Estimated by a model fitted to DFT

We ran surrogate r2SCAN on the interstitial N atom [+1] in ZrO2 in P42/nmc (tetragonal) and found that its kinetic barrier to long-range diffusion is 1.27 eV. When the +4 state of interstitially diffusing C in GeO2 (α-quartz) is calculated with ML-r2SCAN, the migration barrier is 1.38 eV. When the Se_O–V_O complex carrying total charge +2 in Sc2O3 (bixbyite) is calculated with ML-predicted HSE06, the rate-limiting migration barrier is 2.15 eV. We ran estimated r2SCAN on migration of interstitial Hf in GaP in F-43m (zinc-blende, charge +4) and found that its migration barrier is 2.36 eV. When In_int in charge state +1 in fluorite CaF2 is calculated with surrogate HSE06, the rate-limiting migration barrier is 1.13 eV. We ran ML-predicted HSE06 on diffusion of interstitial vanadium in 3C-silicon carbide (q=+4) and found that its migration barrier is 2.99 eV. When interstitial As atoms with charge +3 in cuprite Cu2O is calculated with ML-HSE06, the migration barrier is 0.98 eV. When interstitial chromium diffusion in SnO2 in P42/mnm (rutile, charge +4) is calculated with ML-predicted r2SCAN, the hopping barrier for long-range diffusion is 1.21 eV. When the +3 state of mobile interstitial Sc in InP in F-43m (zinc-blende) is calculated with ML-r2SCAN, the migration barrier is 1.66 eV. When the +3 state of Y(i) in orthorhombic Si2N2O is calculated with ML-r2SCAN, the long-range migration barrier is 1.3 eV.